# Predictions of a model fitted to DFT for known or invented materials

| Formula | Space group | Method | Bulk resistivity at room temperature [μΩ cm] |
|---|---|---|---|
| LaSrU6Ti2Os6Sb2 | P4mm | ML-r2SCAN | 94 |
| Au3SnSc4Y | I4/mmm, tetragonal | ML-r2SCAN | 70 |
| Sr3ZrAl6Ga2 | R3m | ML-r2SCAN | 42.5 |
| Ba3LiN | P6_3/mmc, hexagonal | ML-r2SCAN | 72 |
| Bi8Al25Sb12 | Cmcm, orthorhombic | ML-PBEsol with spin–orbit coupling | 64 |
| Pt4Sc15Se6S24 | C2/m, monoclinic | ML-r2SCAN | 110 |
| Ni2Nb4N | Fd-3m, cubic | ML-r2SCAN | 107 |
| Y5Ge4 | Cmce, orthorhombic | ML-r2SCAN | 100 |
| ZrHf3N4 | Cmcm | ML-r2SCAN | 19.5 |
| Ir2Mg2Ge3 | C2/m, monoclinic | ML-r2SCAN | 28.7 |
| Os8WTaHf2Fe4 | P4/mmm, tetragonal | ML-r2SCAN | 21.4 |
| Ta7SnBiAu23 | P42/nnm | ML-r2SCAN | 42.1 |
| W2Y2Ge2C | C2/m, monoclinic | ML-r2SCAN | 42.1 |
| V12ReOs3 | Cmmm | ML-r2SCAN | 9.4 |
| AlHf | Cmcm, orthorhombic | ML-PBEsol with spin–orbit coupling | 27.3 |
| Bi8NiIn6Al | P-42m, tetragonal | ML-PBEsol | 66 |
| Hf7Al3FeSi9Ge | F222 | ML-r2SCAN | 36.8 |
| Yb2GdMgSi2Ir3 | Cmc2_1, orthorhombic | ML-PBEsol | 68 |
| Y3Sc3Zn6Si4Au2 | C2/m, monoclinic | ML-r2SCAN | 53 |
| Pd3IrGa25Mg9Y2 | Pm, monoclinic | ML-r2SCAN | 35.9 |
| Zn2Sc | I4/mmm, tetragonal | ML-PBEsol with spin–orbit coupling | 20.3 |
| Ca3Au2Zn | P4/mmm | ML-PBEsol | 15.5 |
| Mn3Ta | P6_3/mmc, hexagonal | ML-r2SCAN | 106 |
| ordered CuGa0.5Al0.5 | Pmmn, orthorhombic | ML-PBEsol | 7.0 |
| NbTi4S8 | R-3m, rhombohedral | ML-PBEsol | 81 |
| In3Ni | Pnma, orthorhombic | ML-PBEsol with spin–orbit coupling | 17.2 |
| ScBiS2 | P2_1/m, monoclinic | ML-r2SCAN | 29.7 |
| Y4SrC5 | C2/m, monoclinic | ML-r2SCAN | 75 |
| Ni2Ta8Sc3Zr3P8 | I-42m, tetragonal | ML-r2SCAN | 72 |
| UNi2B2C | P1 | ML-r2SCAN | 69 |
| Au5Sr | P6/mmm, hexagonal | ML-r2SCAN | 14.7 |
| Os2Re2WC | Cm, monoclinic | ML-PBEsol | 23.2 |